- NiRh(10-10) slab (P-6m2): ML-RPBE adsorption energy of Cl by RPBE -0.97 eV
- Ti2Si3As(105) slab (I-4m2): ML-RPBE adsorption energy of C by RPBE 2.24 eV
- HfIr3Si2(11-20) slab (P-3m1): an ML model of the study of adsorption in HSE06+D4 (starting from r2SCAN's structures) adsorption energy of S by HSE06+D4 -2.45 eV
- Ag2HgGeTe4(110) slab (I-4): an ML model of the study of adsorption in HSE06+D4 (starting from r2SCAN+rVV10's structures) adsorption energy of S by HSE06+D4 0.22 eV
- Sr7U4Ni4SnO24(110) slab (Fm-3m): an ML model of the study of adsorption in HSE06 (starting from r2SCAN's structures) adsorption energy of S by HSE06 -0.37 eV
- Zr3CuC4(001) slab (Immm): ML-RPBE adsorption energy of N by RPBE -0.44 eV
- Er2Ta9Si3Ge2IrAu4 (P4mm), (100) surface: an ML model of the study of adsorption in HSE06+D4 (starting from r2SCAN's structures) adsorption energy of OH by HSE06+D4 -2.24 eV
- PuScTe (P4/nmm), (001) surface: an ML model of the study of adsorption in HSE06+D4 (starting from r2SCAN's structures) adsorption energy of OH by HSE06+D4 -1.68 eV
- ZrZn2Ga (P4/mmm), (112) surface: an ML model of the study of adsorption in HSE06+D4 (starting from r2SCAN's structures) adsorption energy of H by HSE06+D4 -0.67 eV
- Mg5B2 (I4/mcm), (213) surface: ML-RPBE adsorption energy of H by RPBE -0.37 eV
- Ca2InSi (P21/m), (20-1) surface: an ML model of the study of adsorption in HSE06+D4 (starting from r2SCAN's structures) adsorption energy of H by HSE06+D4 -0.53 eV
- Ag6Al5(100) slab (P1): ML-BEEF-vdW, on RPBE's structures adsorption energy of Cl by BEEF-vdW -1.22 eV
- TlSi6(01-11) slab (P-3m1): ML-r²SCAN adsorption energy of O by r2SCAN -1.33 eV
- Nb7VN12(100) slab (Pm): an ML model of the study of adsorption in HSE06 (starting from r2SCAN's structures) adsorption energy of F by HSE06 -0.92 eV
- Ba2SnMo2N4(001) slab (I4/mmm): an ML model of the study of adsorption in HSE06+D4 (starting from r2SCAN's structures) adsorption energy of H by HSE06+D4 -0.17 eV
- Li3Al2WO6 (C2/m), (131) surface: an ML model of the study of adsorption in HSE06+D4 (starting from r2SCAN's structures) adsorption energy of H2O by HSE06+D4 -1.14 eV
- PtCo3Sn6Te6(001) slab (P1): ML-r²SCAN adsorption energy of OH by r2SCAN -0.09 eV
- ScMn2CP (Cmcm), (310) surface: an ML model of the study of adsorption in HSE06+D4 (starting from r2SCAN's structures) adsorption energy of O by HSE06+D4 -1.59 eV
- Pd4C2P (Pnma), (100) surface: an ML model of the study of adsorption in HSE06+D4 (starting from r2SCAN+rVV10's structures) adsorption energy of H by HSE06+D4 -0.46 eV
- Ta5Si2TeSe4 (I4/m), (211) surface: ML-RPBE adsorption energy of H by RPBE 0.03 eV
- BaInSn(10-11) slab (P6_3/mmc): an ML model of the study of adsorption in HSE06 (starting from r2SCAN's structures) adsorption energy of H by HSE06 -0.18 eV
- Ba2Ag3P4(121) slab (Ibam): ML-r²SCAN adsorption energy of NH3 by r2SCAN -0.77 eV
- RhInAs(111) slab (F-43m): an ML model of the study of adsorption in HSE06+D4 (starting from r2SCAN+rVV10's structures) adsorption energy of CO by HSE06+D4 -1.41 eV
- Na5Ta12Ce20(001) slab (C2/m): an ML model of the study of adsorption in HSE06 (starting from r2SCAN's structures) adsorption energy of CO by HSE06 -1.37 eV
- HfZr2Ge(110) slab (P4_2/n): an ML model of the study of adsorption in HSE06+D4 (starting from r2SCAN's structures) adsorption energy of H by HSE06+D4 -1.22 eV
- ZnAu2Be (P4/mmm), (001) surface: ML-r²SCAN adsorption energy of S by r2SCAN -1.13 eV
- ThNp3O8 (Cm), (20-1) surface: ML-r²SCAN adsorption energy of O by r2SCAN 0.84 eV
- BiW3O4 (Pm-3n), (211) surface: ML-r²SCAN adsorption energy of H by r2SCAN -0.69 eV
- Sr3La3TlZnN2(012) slab (Pmm2): an ML model of the study of adsorption in HSE06+D4 (starting from r2SCAN's structures) adsorption energy of H2O by HSE06+D4 -1.00 eV
- Ba2PtOs(0001) slab (P6_3/mmc): ML-RPBE adsorption energy of H by RPBE -0.34 eV
- Ti5AlN4(100) slab (C2/m): ML-RPBE adsorption energy of N by RPBE -2.77 eV
- MnGe2(110) slab (P4/mmm): an ML model of the study of adsorption in HSE06+D4 (starting from r2SCAN's structures) adsorption energy of O by HSE06+D4 0.04 eV